Estimates from a network trained on simulations (not simulated directly)

ML-r2SCAN+rVV10 run on a-TeAlOx (Te:Al = 52:48) (remark: a learned potential made the glass) finished: elastic modulus = 67 GPa
ML-r2SCAN+rVV10 run on a-TaBiAlHfOx (Ta:Bi:Al:Hf = 61:14:14:11) (remark: a learned potential made the glass) finished: elastic modulus = 92 GPa
ML-r2SCAN+rVV10 run on a-Zr-Sc-O-N (cation ratio Zr:Sc = 86:14, N/(N+O) = 0.79) (remark: a learned potential made the glass) finished: elastic modulus = 155 GPa
ML-r2SCAN+rVV10 run on a-La–P–Se (41 at.% La, 15 at.% P and 44 at.% Se) (remark: a learned potential made the glass) finished: elastic modulus = 47.2 GPa
ML-r2SCAN+rVV10 run on a-As–Te–Se (4 at.% As, 16 at.% Te and 80 at.% Se) (remark: a learned potential made the glass) finished: elastic modulus = 13.3 GPa
ML-r2SCAN+rVV10 run on amorphous Mg48Ge45Si5Cr2 oxide (remark: a learned potential made the glass) finished: elastic modulus = 97 GPa
ML-r2SCAN+rVV10 run on amorphous Si56N36C8 at 2.537 g/cm³ (remark: a learned potential made the glass) finished: elastic modulus = 179 GPa
ML-r2SCAN+rVV10 run on amorphous Ge41As12Te31Se16 (remark: a learned potential made the glass) finished: elastic modulus = 27.7 GPa